Calculated results with some random noise added

A complex of substitutional indium on the hafnium sublattice and a fluorine atom at an interstitial site in monoclinic HfO2 was studied in approximate HSE06 (remark: In_Hf–F_i(0) can rearrange into a lower defect; the host may rearrange around In_Hf–F_i(0); In_Hf–F_i can rearrange into a lower defect), where its energy of the 0/-2 transition above the valence band top equals 1.73 eV.
Within approximate r2SCAN, Al(i) with charge +3 in ZrO2 in P21/c (monoclinic) is found to have a migration barrier (within the (1 0 0) plane) of 2.37 eV.
Substitutional Zn on the Ga sublattice next to a H_i interstitial in α-GaN was studied in approximate HSE06, where its complex binding energy for total charge 0 equals 1.34 eV.
The N_O-Zn_Al pair in sapphire (Al2O3) was studied in approximate HSE06, where its Fermi-level-dependent binding energy at the conduction band's bottom equals -0.72 eV.